Estimates for ideal, clean interfaces

crystal  theory  ideal work of separation [J m-2]
Cu₃VSe₄(100)/cubic C(100)  estimated r2SCAN+rVV10  1.35
Ca(110)/TiAl(101)  estimated r2SCAN+rVV10  1.64
Fm-3m SrS(100) on I41/a SrMoO4(001)  estimated r2SCAN+rVV10  0.44
SmRh(100)/Mo₅Ge₃(110)  estimated r2SCAN+rVV10  4.2